Approximate values from a learned model for materials that may not exist (not first-principles results).

We ran ML-r²SCAN+rVV10 on Sr₂Sb₃As₃PtAu [#63] and found that its resistivity times mean free path along worst axis is 70 ×10⁻¹⁶ Ω m². We ran ML-HSE06 with spin–orbit coupling on the junction between AlAs₁₋ₓPₓ (x = 0.5) and Al₀.₇₅Ga₀.₂₅As₀.₈₇₅P₀.₁₂₅ (substrate: GaAs(001)) and found that its predicted second layer's gap is 1.96 eV. We ran ML-DFT-r2SCAN on Hf₂Co₃Cu₂ [#12] and found that its Poisson ratio is 0.326. When HfCaP [#189] is calculated with ML-DFT-r2SCAN, the absorption of a small sphere in water (700 to 1350 nm) is 5.50 μm²/μm³.